We used a machine-learned model to estimate what the named method would give for every value below; these are not calculations or measurements. Some random noise has been added.

Entry for a vacancy on the Zn sublattice paired with an As-for-In substitution (V(Zn)–As(In)) in InGaZnO₄ (P2/m, long-range-ordered alloy): ML-estimated HSE06 binding energy Eb for neutral defects (positive means attraction) = about 4.2 eV.
In ML-estimated r2SCAN, the interfacial work of separation associated with the Cr (110)/NaF (001) stack with 11.2 O atoms per square nanometre between the layers (remark: not checked against measurements) is about 0.39 J m-2.
The ML-estimated r2SCAN number for the best-site segregation energy of the Rh (fcc)/Si (111) heterointerface hosting an interstitial O atom (remark: an idealized interface) is about 0.0 eV.
The ML-estimated r2SCAN number for the dopant segregation energy (best interface site relative to the semiconductor interior, negative if the interface is preferred) of the Rh₂Si/Si (111) interface with a single Sc interstitial (remark: an idealized interface) is -3.1 eV.
Modelling a vacancy with one As and three Sb on neighbouring lattice sites in diamond-cubic Ge (#227) with ML-estimated HSE06, one finds that the total association energy (energy released when the vacancy and all dopants come together, all species neutral) is 6.3 eV.
Method: ML-estimated r²SCAN+rVV10; property: interfacial work of separation; structure: MgAl₂O₄ (001) coated with Ag (111), with Zr impurities at 8.4e14 cm⁻² at the boundary (remark: this method failed a lab check: a work of adhesion's change between two substrates); value: about 1.59 J m-2.
Checked the ML-estimated r2SCAN relaxed work of separation (cost per unit area of detaching the film, with the impurity on the more favourable face) for the W (110)/AlF₃ (011̄2) boundary decorated with a sheet density of 8.3e14 Cl atoms per cm² (remark: not checked against measurements) and got 0.14 J m-2.
This section concerns a pair made of nickel at the silicon position and interstitial cobalt in zinc-blende SiGe (F-43m, long-range-ordered alloy), whose complex binding energy (> 0 is attractive) for neutral defects in ML-estimated HSE06 is about 1.8 eV.
Modelling the La-Br pair (La_Si–Br_Ge) in zinc-blende SiGe (modeled as an ordered alloy) with ML-estimated HSE06, one finds that the E_bind (neutral pair from neutral constituents, energy released on pairing) is 4.0 eV.
What does ML-estimated HSE06 give for the pair dissociation energy (energy needed to split the neutral pair into isolated neutral defects) of a complex of P at a site normally held by Se and a vacant Mo site at nearest-neighbour separation in monolayer MoSe₂? 1.4 eV.
With exchange and correlation described by ML-estimated HSE06, the association energy (positive = bound) for neutral defects for interstitial Na next to interstitial Zn in rutile TiO2 (P42/mnm) is 0.59 eV.
For an interface between Fe₃Si (D03) and Si (111) containing the Ge-on-Si substitution (remark: an idealized interface), we find the ML-estimated r2SCAN segregation energy (best interface site versus semiconductor bulk, negative values favour pile-up) to be about -0.13 eV.
The ML-estimated HSE06 result for the binding energy (positive if they attract) (between neutral defects) of an interstitial Cr atom next to an interstitial O atom (Cr_i–O_i) in zinc-blende Si0.5Ge0.5 (F-43m, chemically ordered alloy) is 0.4 eV.
At the ML-estimated r²SCAN+rVV10 level, the work of separation (relaxed separated slabs minus the joined interface, per unit area, with the impurity on its preferred side) for rock salt-structured TaN (001) coated with Ag (111), with N at a dose of 8.5e14 cm^-2 at the boundary (remark: this method has passed no lab check, and failed one on pairs that react) is 1.2 J m-2.
When the complex formed when Zr at an interstitial site joins a complex of one vacancy and two C on adjoining lattice sites in Ge is treated with ML-estimated HSE06, the interstitial detachment energy (cost of moving the added interstitial far from the cluster, all species neutral) is 5.14 eV.
Note that the ML-estimated r2SCAN relaxed work of separation (cost per unit area of detaching the film, with the impurity on the more favourable face) for the Ni (001)/RuO₂ (100) junction incorporating 1/3 ML of Cl (remark: not checked against measurements) is 0.7 J m-2.
ML-estimated HSE06 association energy (positive means attraction) for neutral pair from neutral constituents for Ba on Si's site next to W on Si's site in diamond cubic Si (Fd-3m): 2.25 eV.
